# Neural-network predictions for known or invented materials

Crystal; Symmetry; Functional; Conduction-electron spin splitting [meV]
NaKSnF6; C2/c; ML-r²SCAN with spin–orbit coupling; 0.0
MgV4O10; I4_1/amd; ML-r²SCAN with spin–orbit coupling; 0.0
ZnAgBiF6; P4_2nm; ML-r²SCAN with spin–orbit coupling; 63.2
CsAgMgS2; Cmme; ML-r²SCAN with spin–orbit coupling; 0.0
BaTaNbO6; P-1; ML-r²SCAN with spin–orbit coupling; 0.0
BeAu2GeSe4; I-4; ML-r²SCAN with spin–orbit coupling; 4.3
K3Rb3Ba2F10; Cm; ML-r²SCAN with spin–orbit coupling; 0.0
NiGe2B12; Pnma; ML-r²SCAN with spin–orbit coupling; 0.0
BiAl2BTe6; C2/c; ML-r²SCAN with spin–orbit coupling; 0.0
C16H16N2; P4_2/ncm; ML-r²SCAN with spin–orbit coupling; 0.0
KTlCl4; I4_1/a; ML-r²SCAN with spin–orbit coupling; 0.0
BaHfPb12O20; I4mm; ML-r²SCAN with spin–orbit coupling; 3.7
K9Ba6Lu3Sb6As4; Ibam; ML-r²SCAN with spin–orbit coupling; 0.0
NaZr2N3; Immm; ML-r²SCAN with spin–orbit coupling; 0.0
Rb2KZn2Cl7; I4/mmm; ML-r²SCAN with spin–orbit coupling; 0.0
K2RbSrSn2Br9; I4/mmm; ML-r²SCAN with spin–orbit coupling; 0.0
Li4Ni2P2O11; P-1; ML-r²SCAN with spin–orbit coupling; 0.0
Ba3P6O6N8; P-3; ML-r²SCAN with spin–orbit coupling; 0.0
C12H10S2; P-1; ML-r²SCAN with spin–orbit coupling; 0.0
Ba(SeH)Br; C2/m; ML-r²SCAN with spin–orbit coupling; 0.0
Y4O4S3; Amm2; ML-r²SCAN with spin–orbit coupling; 0.0
Si3H4; I-42d; ML-r²SCAN with spin–orbit coupling; 0.0
Ca3SiTe; Pm-3m; ML-r²SCAN with spin–orbit coupling; 0.0
ZnSN2; R-3m; ML-r²SCAN with spin–orbit coupling; 0.0